CaY₁₀Ag₁₃Ir₃ (No. 69); ML-r²SCAN; estimated band gap Eg: 0.0 eV
NaCa2GaF8 (Cmmm); ML-r²SCAN; hole effective mass mp*: 11 m0
Sr₂RhCu₃Sb₄ (No. 115); ML-r²SCAN; estimated band gap Eg: 0.0 eV
CsRh₂Co₉ (No. 187); ML-r²SCAN; modulus of rigidity (G): 39 GPa
Zn₄P₆N₁₂S (No. 217), carbon at the nitrogen position; ML-r2SCAN with HSE06 band edges (remark: further charges may be stable); (−1/0) CTL above the VBM: 2.5 eV
(ZnO)₀.₆₁(HfO₂)₀.₂₆(Ga₂O₃)₀.₀₇₉(Ta₂O₅)₀.₀₅₁ glass; ML-r2SCAN+rVV10 (remark: a learned potential made the glass); formation energy relative to the pure elements: -2.4 eV atom⁻¹
RbLu(CO₃)₂ (No. 123), barium at the lutetium position; ML-r2SCAN with HSE06 band edges (remark: further charges may be stable); (0/+1) CTL above the VBM: 0.7 eV
MnBi3 on amorphous ZrO2; ML-r²SCAN (remark: a learned potential made the glass); unrelaxed W_sep: 0.2 J m⁻²
BiB₂O₄F (No. 145), nitrogen at the oxygen position; ML-DD-RSH-CAM (remark: further charges may be stable); (0/+1) CTL above the VBM: 1.4 eV
Sr₃VSi₂O₈ (No. 164); ML-r2SCAN+U; formation energy: -3.2 eV atom⁻¹
gallium nitride covered by LuLaO₃; ML-r2SCAN with hybrid band edges (remark: a learned potential made the glass; this method failed a lab check); CBO (insulator minus the semiconductor): 1.6 eV
Sc₂Zn₃In₅Ni₅ (No. 189); ML-r²SCAN; bulk modulus B0: 106 GPa
junction between Ba₀.₅Sr₀.₅ZrO₃ and strontium zirconate on SrZrO₃(001); an ML model of a dielectric-dependent hybrid with spin–orbit coupling (remark: this method failed a lab check); barrier height for holes going from the first layer to the second layer: 0.1 eV
ScCo₂B (No. 1), neutral missing cobalt atom, Co-rich limit; ML-r²SCAN; formation energy: 1.5 eV
VAu2 (I4/mmm), (301) surface; ML-r2SCAN+rVV10; workfunction: 4.7 eV
tetragonal silver aluminum sulfide (101)/cubic strontium titanate (100), fit 3; ML-r2SCAN+rVV10 with HSE06 band edges; barrier height for holes going from the film to the substrate: 1.9 eV